Surrogate-model predictions

Crystal, Method, Remark, Result
MgWO4(010) with an In(101) overlayer, estimated r2SCAN+rVV10, this method failed a lab check: a work of adhesion's change between two substrates, work of separation (WoS) 0.38 J/m2
tetragonal CuAl2(101) on an orthorhombic OsP2(001) substrate, estimated r2SCAN+rVV10, this method failed a lab check: work of separation, work of interfacial separation 2.66 J/m2
NaF(001) with an Al(111) overlayer, estimated r2SCAN+rVV10, this method failed a lab check: a work of adhesion's change between two substrates, work of separation (WoS) 0.32 J/m2
cubic LaB6(111) on a cubic NdB6(111) substrate, estimated r2SCAN+rVV10, -, work of interfacial separation 2.98 J/m2
Na2O(110) with an Ag(001) overlayer, estimated r2SCAN+rVV10, this method failed a lab check: a work of adhesion's change between two substrates, work of separation (WoS) 0.95 J/m2
L12 Ni3Si(110) on a cubic Ba2MgWO6(110) substrate, estimated r2SCAN+rVV10, this method failed a lab check: work of separation, work of interfacial separation 1.59 J/m2
hexagonal Co(10-10) on a cubic Ag2O(110) substrate, estimated r2SCAN+rVV10, this method failed a lab check: work of separation, work of interfacial separation 2.77 J/m2
Ce(001) on Sc-ended ScB2(11−21) (aluminium diboride structure), estimated r2SCAN+rVV10, "this method has passed no lab check, and failed one on pairs that react", work of separation (WoS) 2.17 J/m2
α-Ta(110) on a bcc Cs(100) substrate, estimated r2SCAN+rVV10, -, work of interfacial separation 0.87 J/m2
C49 ZrSi2(010) on a cubic InAs(110) substrate, estimated r2SCAN+rVV10, this method failed a lab check: work of separation, work of interfacial separation 1.81 J/m2
Pnma IrSi(010) on P-3m1 CaMg2N2(0001), estimated r2SCAN+rVV10, this method failed a lab check: work of separation, work of interfacial separation 1.67 J/m2
InSe(0001) [P-6m2] on a cubic AgBr(111) substrate, estimated r2SCAN+rVV10, -, work of interfacial separation 0.37 J/m2
cubic Rb2PtCl6(110) on an orthorhombic ScAlN2(110) [wurtzite (10-10)] substrate, estimated r2SCAN+rVV10, -, work of interfacial separation 0.62 J/m2
CsCl-type NdHg(111) on a rhombohedral Bi(01-12) substrate, estimated r2SCAN+rVV10, -, work of interfacial separation 1.54 J/m2
P63/mmc PtSn(10-11) on I41/amd Mo2N(101), estimated r2SCAN+rVV10, -, work of interfacial separation 3.86 J/m2
Mg-terminated KMgF3(001) with a Li(110) overlayer, estimated r2SCAN+rVV10, this method failed a lab check: a work of adhesion's change between two substrates, work of separation (WoS) 0.59 J/m2
cubic Nb3Pt(110) on a zinc-blende ZnTe(110) substrate, estimated r2SCAN+rVV10, this method failed a lab check: work of separation, work of interfacial separation 2.18 J/m2
fcc Au(100) on a tetragonal Hf3Ge(100) substrate, estimated r2SCAN+rVV10, -, work of interfacial separation 4.08 J/m2
cubic SnTe(110) on a rhombohedral RbTbS2(10-14) substrate, estimated r2SCAN+rVV10, -, work of interfacial separation 0.4 J/m2
B2 HoRh(111) on a bcc Li(111) substrate, estimated r2SCAN+rVV10, -, work of interfacial separation 2.2 J/m2
cubic Co2MnSi(110) on a tetragonal Ga2AsP(112) [zincblende (110)] substrate, estimated r2SCAN+rVV10, this method failed a lab check: work of separation, work of interfacial separation 2.24 J/m2
β′-TaRu(101) on a hexagonal Mo2GaC(10-12) substrate, estimated r2SCAN+rVV10, -, work of interfacial separation 4.49 J/m2
CuZn(110) on B-ended MgB2(10−14) (aluminium diboride structure), estimated r2SCAN+rVV10, "this method has passed no lab check, and failed one on pairs that react", work of separation (WoS) 2.1 J/m2
P63/mmc Pt2B(10-10) on P41212 SiO2(101), estimated r2SCAN+rVV10, this method failed a lab check: work of separation, work of interfacial separation 2.31 J/m2